Surrogate-model predictions

Q: What does ML-predicted hybrid DFT (HSE06) give for a K interstitial neighboring Li incorporated on the Al sublattice in θ-aluminium oxide (remark: shallow levels aren't counted)?
A: The trap level E$_{t}$ − E$_{v}$ (-/0) is 1.08 eV.

Task: estimate the estimated hybrid DFT (HSE06) result for an O interstitial neighboring W incorporated on the Ga sublattice in gallium(III) arsenide (GaAs) (remark: shallow levels aren't counted).
Answer: trap level E$_{t}$ − E$_{v}$ (+/2+) 0.33 eV

Q: What does ML-estimated hybrid DFT (HSE06) give for P incorporated on the Al sublattice neighboring Cl incorporated on the N sublattice in aluminium nitride (AlN) (remark: shallow levels aren't counted)?
A: The trap level E$_{t}$ − E$_{v}$ (0/2+) is 3.78 eV.

Task: estimate the ML-hybrid DFT (HSE06) result for Ni incorporated on the Mg sublattice neighboring Cl incorporated on the O sublattice in magnesia (MgO) (remark: shallow levels aren't counted).
Answer: trap level E$_{t}$ − E$_{v}$ (2+/3+) 0 eV

Q: What does ML-hybrid DFT (HSE06) give for La incorporated on the Mo sublattice neighboring F incorporated on the S sublattice in 2H-molybdenum(IV) sulfide (remark: shallow levels aren't counted)?
A: The trap level E$_{t}$ − E$_{v}$ (-/0) is 0.98 eV.

Task: estimate the ML-hybrid DFT (HSE06) result for B on Zr's site next to N on O's site in HfZrO4 in Pc (an ordered alloy) (remark: shallow levels aren't counted).
Answer: trap level E$_{t}$ − E$_{v}$ (3+/4+) 1.45 eV

Q: What does ML-hybrid DFT (HSE06) give for a H interstitial neighboring Se incorporated on the C sublattice in 3C-carborundum in F$\bar{4}$3m (remark: shallow levels aren't counted)?
A: The trap level E$_{t}$ − E$_{v}$ (+/3+) is 0.62 eV.

Task: estimate the ML-predicted hybrid DFT (HSE06) result for Mn on Hf's site next to a vacancy of O in HfSiO4 in I41/amd (remark: shallow levels aren't counted).
Answer: trap level E$_{t}$ − E$_{v}$ (2+/3+) 0.26 eV

Task: estimate the ML-estimated hybrid DFT (HSE06) result for a Li interstitial neighboring B incorporated on the Zn sublattice in zinc-blende ZnS in F$\bar{4}$3m (remark: shallow levels aren't counted).
Answer: trap level E$_{t}$ − E$_{v}$ (0/2+) 2.43 eV

Q: What does surrogate hybrid DFT (HSE06) give for a missing Si atom neighboring a missing N atom in beta-trisilicon tetranitride (remark: shallow levels aren't counted)?
A: The trap level E$_{t}$ − E$_{v}$ (3-/2-) is 2.74 eV.

Q: What does ML-estimated hybrid DFT (HSE06) give for a missing O atom neighboring Ti incorporated on the Sc sublattice in cubic scandium(III) oxide in Ia$\bar{3}$ (remark: shallow levels aren't counted)?
A: The trap level E$_{t}$ − E$_{v}$ (+/2+) is 3.62 eV.

Q: What does ML-hybrid DFT (HSE06) give for K incorporated on the Hf sublattice neighboring Ca incorporated on the Hf sublattice in m-hafnium dioxide (remark: shallow levels aren't counted)?
A: The trap level E$_{t}$ − E$_{v}$ (5-/3-) is 2.62 eV.

Q: What does ML-hybrid DFT (HSE06) give for a Fe interstitial neighboring a substitutional Sn dopant in elemental silicon (Si) (remark: shallow levels aren't counted)?
A: The trap level E$_{t}$ − E$_{v}$ (0/+) is 0.79 eV.

Q: What does ML-hybrid DFT (HSE06) give for a Fe interstitial neighboring Si incorporated on the In sublattice in bixbyite indium sesquioxide (remark: shallow levels aren't counted)?
A: The trap level E$_{t}$ − E$_{v}$ (2+/3+) is 1.77 eV.

Task: estimate the ML-hybrid DFT (HSE06) result for a Be interstitial neighboring Au incorporated on the Si sublattice in zinc-blende SiGe (ordered alloy) (remark: shallow levels aren't counted).
Answer: trap level E$_{t}$ − E$_{v}$ (-/0) 0.62 eV

Q: What does ML-predicted hybrid DFT (HSE06) give for a Cl interstitial neighboring antisite N on the O sublattice in disilicon dinitride oxide (Si$_{2}$N$_{2}$O) in Cmc2$_{1}$ (remark: shallow levels aren't counted)?
A: The trap level E$_{t}$ − E$_{v}$ (0/+) is 0.91 eV.

Q: What does ML-estimated hybrid DFT (HSE06) give for Ba on La's site next to Na on La's site in hexagonal La2O3 in P-3m1 (remark: shallow levels aren't counted)?
A: The trap level E$_{t}$ − E$_{v}$ (3-/-) is 1.39 eV.

Task: estimate the ML-predicted hybrid DFT (HSE06) result for Cd on Si's site next to Zn on Si's site in alpha-quartz SiO2 in P3221 (remark: shallow levels aren't counted).
Answer: trap level E$_{t}$ − E$_{v}$ (2-/-) 2.97 eV

Task: estimate the ML-hybrid DFT (HSE06) result for N on O's site next to interstitial Co in β-Ga2O3 in C2/m (remark: shallow levels aren't counted).
Answer: trap level E$_{t}$ − E$_{v}$ (+/2+) 1.41 eV

Q: What does estimated hybrid DFT (HSE06) give for Nb incorporated on the Ce sublattice neighboring La incorporated on the Ce sublattice in ceria (cerium(IV) oxide) in Fm$\bar{3}$m (remark: shallow levels aren't counted)?
A: The trap level E$_{t}$ − E$_{v}$ (-/0) is 3.22 eV.

Task: estimate the ML-predicted hybrid DFT (HSE06) result for Mo on Ga's site next to Mo on Ga's site in zinc-blende GaSb in F-43m (remark: shallow levels aren't counted).
Answer: trap level E$_{t}$ − E$_{v}$ (0/+) 0.22 eV

Q: What does surrogate hybrid DFT (HSE06) give for a Co interstitial neighboring F incorporated on the O sublattice in romarchite (stannous oxide) (remark: shallow levels aren't counted)?
A: The trap level E$_{t}$ − E$_{v}$ (2+/3+) is 0.05 eV.

Task: estimate the surrogate hybrid DFT (HSE06) result for a substitutional Br dopant neighboring a substitutional Bi dopant in germanium (Ge) (remark: shallow levels aren't counted).
Answer: trap level E$_{t}$ − E$_{v}$ (0/+) 0.49 eV

Task: estimate the surrogate hybrid DFT (HSE06) result for a Co interstitial neighboring Si incorporated on the Ga sublattice in gallium(III) nitride (GaN) (remark: shallow levels aren't counted).
Answer: trap level E$_{t}$ − E$_{v}$ (0/2+) 3.19 eV